Machine-learning estimates, not calculations

Q: What does ML-predicted DFT-HSE06 give for Sr on Ge's site next to interstitial Cu in rutile GeO2 [P42/mnm]?
A: The binding energy of the complex (Sr_Ge′ + Cu_i•• ⇌ (Sr_Ge-Cu_i)•, > 0 is attractive) is 1.7 eV.